SrIn$_2$O$_4$ (100) [P2$_1$/c] by ML-r²SCAN => surface formation energy 1.1 J m-2
β-Al$_{1.25}$Ga$_{0.75}$O$_3$/β-Al$_{0.5}$In$_{0.25}$Ga$_{1.25}$O$_3$ heterojunction, (001) orientation, at the in-plane lattice constant of β-Al$_{0.5}$In$_{0.25}$Ga$_{1.25}$O$_3$ by an ML model of a dielectric-dependent hybrid + spin-orbit coupling (remark: this method failed a lab check) => CBO (β-Al$_{0.5}$In$_{0.25}$Ga$_{1.25}$O$_3$ relative to β-Al$_{1.25}$Ga$_{0.75}$O$_3$) -0.9 eV
Zn2SiO4 [Pnma], Al on Zn's site by ML-HSE06 (remark: further charges may be stable) => (+1/0) CTL above the VBM 4.7 eV
K2BaCdAs2 [Pmc21], Ba on Cd's site by ML-r²SCAN+rVV10 with HSE06 band edges (remark: further charges may be stable) => (0/−1) CTL above the VBM 1.1 eV
Ba(110) on NaTaO3(001) (orthorhombic perovskite structure) by ML-r²SCAN+rVV10 with HSE06 band edges => Schottky barrier to the conduction band -0.1 eV
Na2MgPoTe [Ibam], (321) surface by an ML model of the study of adsorption in HSE06+D4 (starting from r²SCAN's structures) => adsorption energy ΔE_S calculated with HSE06+D4 -0.1 eV
a-Mg$_{0.63}$Si$_{0.37}$O$_{1.156}$N$_{0.143}$ by ML-r²SCAN (remark: a learned potential made the glass) => formation energy per atom (ΔE$_f$) -2.7 eV atom⁻¹
IrMo$_7$Se$_{16}$ [Amm2] by ML-r²SCAN+rVV10 => shear elastic modulus 31 GPa
amorphous Ba65Ge18Si17 oxide by ML-r²SCAN with HSE06's shift (remark: a learned potential made the glass; this method failed a lab check) => predicted E$_g$ (Tauc) 4.7 eV
Hf$_2$As (211) [I4/mcm] by ML-r²SCAN => surface formation energy 1.7 J m-2
zircon-type ThGeO$_4$, neutral O vacancy (V$_{O}$), O-rich conditions by ML-HSE06 => E$_{form}$ 4.0 eV
amorphous 36.1Ta$_2$O$_5$–63.9ZrO$_2$ (mol%) by ML-r²SCAN+rVV10 (remark: a learned potential made the glass) => tensile modulus 112 GPa
LaY3(BO3)4 [R32], (11-23) surface by ML-r²SCAN => surface formation energy 1.1 J m-2
Ca$_3$Se$_2$SO$_9$ [I$\bar{4}$m2] by ML-r²SCAN => electron band mass 1.3 m_e
Ho$_2$TiGa$_6$Fe$_4$Tc$_2$ [P4/mbm] by ML-r²SCAN (remark: 4f levels left out) => predicted bandgap 0.0 eV
film of Pm$\bar{3}$m VTc(100) on Fd$\bar{3}$m Bi$_2$Sn$_2$O$_7$(110) by ML-r²SCAN+rVV10 (remark: this method failed a lab check) => work per unit area to separate the interface into two free surfaces 3.1 J m-2